Surrogate-model predictions

TlInTe2(211) [I4/mcm] covered by NdZn(100) [Pm-3m] was studied in ML-estimated r2SCAN+rVV10 (remark: this method failed a lab check: work of separation), where its ideal work of separation (W_sep) equals 1.74 J/m^2.
Within ML-estimated r2SCAN+rVV10, YSb(100) [Fm-3m] covered by Cu2SnTe3(010) [Imm2] is found to have an ideal work of separation (W_sep) of 0.69 J/m^2.
Cmcm NiB(010) on Pnma SrNbO3(101) was studied in ML-estimated r2SCAN+rVV10, where its ideal work of separation (W_sep) equals 2.37 J/m^2.
Within ML-estimated r2SCAN+rVV10, ThO2(111) [Fm-3m] covered by La2Zr2O7(110) [Fd-3m] is found to have an ideal work of separation (W_sep) of 0.86 J/m^2.
NiSi(111) [Pnma] covered by FeNi(001) [P4/mmm] was studied in ML-estimated r2SCAN+rVV10, where its ideal work of separation (W_sep) equals 4.38 J/m^2.
Sr3SiO(010) [Pnma] covered by Ti3B4(001) [Immm] was studied in ML-estimated r2SCAN+rVV10 (remark: this method failed a lab check: work of separation), where its ideal work of separation (W_sep) equals 1.14 J/m^2.
YCuS2(001) [Pnma] covered by Cu2HgSiSe4(010) [Pmn2_1] was studied in ML-estimated r2SCAN+rVV10, where its ideal work of separation (W_sep) equals 0.46 J/m^2.
Within ML-estimated r2SCAN+rVV10, Ga2O3(01-12) [R-3c] covered by Ta2AlC(0001) [P6_3/mmc] (remark: this method failed a lab check: work of separation) is found to have an ideal work of separation (W_sep) of 3.39 J/m^2.
Within ML-estimated r2SCAN+rVV10, BiGaO3(010) [Pcca] covered by LaPt2(111) [Fd-3m] (remark: this method failed a lab check: work of separation) is found to have an ideal work of separation (W_sep) of 3.16 J/m^2.
P4/mbm Hf3Si2(100) on Pbcn Mo2C(101) was studied in ML-estimated r2SCAN+rVV10, where its ideal work of separation (W_sep) equals 4.54 J/m^2.
ScPd3(100) [Pm-3m] covered by Y3Ge5(001) [Fdd2] was studied in ML-estimated r2SCAN+rVV10, where its ideal work of separation (W_sep) equals 3.69 J/m^2.
HoMg(100) [Pm-3m] covered by Co2MnAl(100) [Fm-3m] was studied in ML-estimated r2SCAN+rVV10, where its ideal work of separation (W_sep) equals 3.34 J/m^2.
FeP2(001) [Pnnm] covered by ScAlN2(100) [Pmc2_1] [wurtzite (11-20)] was studied in ML-estimated r2SCAN+rVV10, where its ideal work of separation (W_sep) equals 2.73 J/m^2.
Within ML-estimated r2SCAN+rVV10, Sn(101) [I4_1/amd] covered by YSi(111) [Cmcm] is found to have an ideal work of separation (W_sep) of 1.53 J/m^2.
Pd4Se(100) [P-42_1c] covered by B13C2(01-12) [R-3m] was studied in ML-estimated r2SCAN+rVV10, where its ideal work of separation (W_sep) equals 4.44 J/m^2.
Within ML-estimated r2SCAN+rVV10, BaZnF4(010) [Cmc2_1] covered by ScB2(0001) [P6/mmm] (remark: this method failed a lab check: work of separation) is found to have an ideal work of separation (W_sep) of 0.72 J/m^2.